Rough figures, taken from calculations and perturbed at random.

The approximate DFT (r2SCAN) value of the [0 0 1] migration barrier for Zn diffusing interstitially in ZrSiO4 (zirconium silicate) (I4_1/amd, zircon-type, +2 charge state) is about 0.04 eV.
Based on approximate r2SCAN (VASP, unrelaxed, k points: 4), the ΔΦ_Bn for Si-site B at the junction of amorphous Ti0.50Si0.50 with Si (sample no. 26, layer 2, site no. 2, local environment: 1 Ti, 4 Si) is estimated at 0.1 eV.
Density functional theory with approximate DFT (r2SCAN) puts the formation energy of a vacancy for diffusion of Ru-site Cr via Ru vacancies in Ru (ruthenium) (P6_3/mmc, hcp) at 3.39 eV.
The short answer is that the approximate hybrid DFT (HSE06) pair binding energy (neutral pair from neutral constituents, isolated defects minus complex) for Ba on Hf's site next to Zr on Hf's site in monoclinic HfO2 (P21/c) (remark: the host may rearrange around Ba_Hf–Zr_Hf(0); the host may rearrange around Ba_Hf(0)) is about 0.09 eV.
The approximate hybrid DFT (HSE06) functional places the partitioning energy (bulk Si0.5Ge0.5 minus bulk Si) for interstitial Li at the Si0.5Ge0.5/Si(001) interface (impurity sheet density 1.69×10¹⁴ cm⁻²) (remark: the alloy is an ordered stand-in) at about 0.01 eV.
Modelling a complex of a Zn atom occupying an Al lattice site and an Al-site vacancy (ZnAl–VAl) in α-aluminum oxide (R-3c) (remark: Zn_Al–v_Al(0) can rearrange into a lower defect; Zn_Al–v_Al can rearrange into a lower defect; v_Al can rearrange into a lower defect) with approximate hybrid DFT (HSE06), one finds that the pair binding energy (neutral pair from neutral constituents, isolated defects minus complex) is about 0.38 eV.
Here the [0 0 1] migration barrier for As migration by the interstitial mechanism in Si3N4 (P63/m, β-phase, charge -1) is given by approximate DFT (r2SCAN) as 0.04 eV.
The approximate PBE0 value of the pair binding energy ((Ga_Hf–H_i) (q = +1) formed from Ga_Hf (q = 0) + H_i (q = +1), isolated defects minus complex) for a complex of a Ga atom occupying a Hf lattice site and a H interstitial defect (Ga_Hf–H_i) in ordered Hf0.5Zr0.5O2 (Pc, modeled as an ordered alloy) is 0.50 eV.
With approximate r2SCAN+rVV10 with HSE06 band edges, the Schottky barrier Φ_n for single-layer SnS2 on a ZrC(100) electrode (remark: the sheet didn't stay whole; this method failed a lab check: a barrier's change between two contacts, against spectra) is about 0.30 eV.
Approximate r2SCAN+rVV10 with HSE06 band edges | 1L-CdPSe3/1L-PtTeSe | CBO (CdPSe3 − PtTeSe) | about 0.7 eV
System: N diffusing interstitially in Si (silicon) (Fd-3m, diamond-cubic, -1 charge state); functional: approximate hybrid DFT (HSE06); E_m (3D): 0.50 eV.
The approximate hybrid DFT (HSE06) data give the pair binding energy (neutral pair from neutral constituents, isolated defects minus complex) for a complex of a N atom occupying an O lattice site and a Zn atom occupying a Sn lattice site (NO–ZnSn) in rutile tin dioxide (P4_2/mnm) as about 2.02 eV.
